bilayer germanium by ML-r²SCAN+rVV10 (remark: this method failed a lab check) -> work of separation 0.350 J/m²
bilayer PdSeS by ML-r²SCAN+rVV10 (remark: this method failed a lab check) -> work of separation 0.413 J/m²
VMoS4 homobilayer by ML-r²SCAN+rVV10 (remark: this method failed a lab check) -> work of separation 0.367 J/m²
NaCl(H2O)2 homobilayer by ML-r²SCAN+rVV10 (remark: this method failed a lab check) -> work of separation 0.443 J/m²
bilayer CaGeTe by ML-r²SCAN+rVV10 (remark: this method failed a lab check) -> work of separation 0.309 J/m²
SnAsHO3 homobilayer by ML-r²SCAN+rVV10 (remark: this method failed a lab check) -> work of separation 0.329 J/m²
CaAsS3 homobilayer by ML-r²SCAN+rVV10 (remark: this method failed a lab check) -> work of separation 0.226 J/m²
bilayer Sb2TeSe2 by ML-r²SCAN+rVV10 (remark: this method failed a lab check) -> work of separation 0.311 J/m²
ZrSe homobilayer by ML-r²SCAN+rVV10 (remark: this method failed a lab check) -> work of separation 0.483 J/m²
bilayer HgBi2S4 by ML-r²SCAN+rVV10 (remark: this method failed a lab check) -> work of separation 0.501 J/m²
bilayer Nb2STe4 by ML-r²SCAN+rVV10 (remark: this method failed a lab check) -> work of separation 0.341 J/m²
bilayer PtI by ML-r²SCAN+rVV10 (remark: this method failed a lab check) -> work of separation 0.395 J/m²
VTe2Cl homobilayer by ML-r²SCAN+rVV10 (remark: this method failed a lab check) -> work of separation 0.293 J/m²
CaB2N2H10 homobilayer by ML-r²SCAN+rVV10 (remark: this method failed a lab check) -> work of separation 0.277 J/m²
bilayer TaNi2S2 by ML-r²SCAN+rVV10 (remark: this method failed a lab check) -> work of separation 0.379 J/m²
GaGeSe homobilayer by ML-r²SCAN+rVV10 (remark: this method failed a lab check) -> work of separation 0.251 J/m²